Surrogate-model predictions

Calculations on F migration by the vacancy mechanism in C [Fd-3m] (diamond-cubic, on C's site, paired with a vacancy of C, charge -1) with surrogate r2SCAN yield a migration barrier of 5.01 eV.
Calculations on the complex formed by nitrogen substituting for oxygen and copper at an interstitial site (N_O–Cu_i) in alpha-BeO with ML-predicted HSE06 yield a pairing energy for N_O′ + Cu_i′ → (N_O–Cu_i)′′ (energy released on pairing) of 0.02 eV.
With surrogate HSE06, we obtain for the complex formed by calcium substituting for gallium and lanthanum substituting for indium (Ca_Ga–La_In) in CuAu-I ordered In0.5Ga0.5As [P-4m2] (chemically ordered alloy) (remark: shallow levels aren't counted) a transition level ε(0/-) measured from the VBM of 0.1 eV.
With estimated r2SCAN, we obtain for W_i migration in InP (indium phosphide) [F-43m] (zinc-blende, net charge +6) a migration barrier of 2.6 eV.
With ML-predicted HSE06, we obtain for the complex formed by hafnium substituting for zinc and cobalt at an interstitial site (Hf_Zn–Co_i) in wurtzite OZn a pairing energy for Fermi energy at the conduction band edge (energy released on pairing) of -0.7 eV.
With estimated HSE06, we obtain for N on Si's site next to interstitial Cu in 4H-SiC [P63mc] a pairing energy for Fermi energy at mid-gap (energy released on pairing) of 0.92 eV.
Calculations on the complex formed by hafnium substituting for aluminum and manganese substituting for aluminum (Hf_Al–Mn_Al) in wurtzite AlN [P6_3mc] with estimated HSE06 yield a pairing energy for Hf_Al^{•} + Mn_Al′ → (Hf_Al–Mn_Al)^{×} (energy released on pairing) of 0.75 eV.
With surrogate HSE06, we obtain for Fe on Hf's site next to S on O's site in monoclinic HfO2 [P21/c] (remark: shallow levels aren't counted) a transition level ε(-/2-) measured from the VBM of 3.39 eV.
With ML-estimated HSE06, we obtain for Ru_i migration in Ge [Fd-3m] (diamond-cubic, net charge 0) a migration barrier of 0.68 eV.
With ML-estimated HSE06, we obtain for the complex formed by magnesium substituting for titanium and cobalt at an interstitial site (Mg_Ti–Co_i) in anatase (O2Ti) (remark: shallow levels aren't counted) a transition level ε(0/-) measured from the VBM of 3.07 eV.
With surrogate HSE06, we obtain for the complex formed by lithium substituting for lanthanum and chlorine at an interstitial site (Li_La–Cl_i) in rhombohedral AlLaO3 (remark: shallow levels aren't counted) a transition level ε(2-/3-) measured from the VBM of 3.76 eV.
With ML-estimated HSE06, we obtain for the complex formed by manganese substituting for hafnium and phosphorus substituting for hafnium (Mn_Hf–P_Hf) in ordered Hf0.5Zr0.5O2 [Pc] (chemically ordered alloy) a pairing energy for Mn_Hf^{••} + P_Hf^{•} → (Mn_Hf–P_Hf)^{•••} (energy released on pairing) of 0.45 eV.